formula & space group & method & estimated least direct gap with spin-orbit coupling [eV] \\
\hline
Ni2HfZrS6 & P3m1 & ML-HSE06 & 1.70 \\
LaAl$_3$Ti$_3$O$_{12}$ & Pc & ML-r2SCAN & 3.39 \\